# Predictions of a model fitted to DFT for real and hypothetical materials

ML-r2SCAN+U+rVV10 gives MgInO(AsO4) [P21/c] a ΔE_f of -2.06 eV/atom. ML-r²SCAN predicts that a (20-25)-oriented surface of Tb2IrAl3 [#166] has a vacuum work function of 3.36 eV. ML-r2SCAN+U gives RbNaMo2O4 [P2/m] (remark: without LO-TO splitting) a highest phonon wavenumber at q = 0 (without LO–TO splitting) of 576 1/cm. ML-HSE gives Si on P's site in Ba3In2P4 [Pnnm] (remark: further charges may be stable) an acceptor level (0/1-) above E_v of 0.52 eV. ML-r²SCAN predicts that CeTh3Pb2O12 [P3m1] has a compression modulus of 164 GPa. ML-r2SCAN+U and HSE06 predicts that MnAl2ReO8 [#65] has a low-frequency dielectric constant of 20.1. ML-RPBE predicts that a (021)-oriented surface of niobium disilicide (NbSi2) [#21] has a RPBE adsorption energy of O of -0.79 eV. ML-r2SCAN+rVV10 with HSE06 band edges gives Aem2 Bi2TeO5(100) on F-43m SiGe(110) a valence band offset E_v(Bi2TeO5) − E_v(SiGe) of -2.25 eV. ML-r2SCAN+rVV10 predicts that ML molybdenum ditelluride supported on ruthenium aluminide (110) has an unrelaxed interfacial cleavage energy of 1.53 J/m². ML-r²SCAN gives Cr2Fe5 [#139] an unscreened plasma frequency of 3.50 eV. ML-GGA-PBEsol gives Sc2GaC [#83] a rigidity modulus of 58 GPa. ML-r2SCAN+rVV10 gives P13H9ClONi [P21] a hole effective mass of 4.8 m₀. ML-r²SCAN gives barium selenate (BaSeO4) [#14] a rigidity modulus of 23.0 GPa. ML-r2SCAN+rVV10 with HSE06 band edges gives orthorhombic GaO2H(100) covered by face-centered cubic platinum(100) (remark: this method failed a lab check) an n-type SBH of 1.49 eV. ML-r2SCAN and r2SCAN+rVV10 predicts that NaSnP [P21/c] has a low-frequency dielectric constant of 14.1. ML-r²SCAN predicts that crystalline HfTaC2 on amorphous Al2O3 with 7 O/nm² between them (remark: a learned potential made the glass) has a work of separation with slabs frozen at the interface geometry of 1.76 J/m². ML-r²SCAN gives a neutral Hf vacancy in HfCd [#129] (hafnium-rich environment) a formation energy of 2.17 eV. ML-r2SCAN with HSE06 band edges predicts that a Ni dopant on an Y site in YAB (YAl3(BO3)4) [#155] (remark: further charges may be stable) has an acceptor level (0/1-) above E_v of 1.62 eV. ML-r²SCAN gives the (01-12) surface of GaRhF6 [R-3] an E_surf of 0.82 J/m². ML-r2SCAN+rVV10 predicts that P2/c InNbO4(010) on Fm-3m SnTe(100), fit 2 (remark: this method failed a lab check) has an ideal work of separation of 0.58 J/m². ML-r²SCAN predicts that Cd5Hg5Te8Se2 [#160] has a compression modulus of 41.2 GPa. ML-r2SCAN+rVV10 gives Si0.88Y0.12OxNy glass (N/(N+O) = 0.26) (remark: a learned potential made the glass) an elastic modulus (E) of 108 GPa. ML-r2SCAN with HSE06 band edges gives interstitial F in sodium tetrafluoroberyllate (Na2BeF4) [#14] (remark: further charges may be stable) a donor level (1+/0) above E_v of 1.02 eV. ML-HSE06 with spin–orbit coupling gives the interface of Ge0.75Si0.25 with Sn0.03125Si0.96875 on a (001) Si0.75Ge0.25 substrate (remark: this method failed a lab check) a conduction band offset E_c(Si0.96875Sn0.03125) − E_c(Si0.25Ge0.75) of -0.37 eV.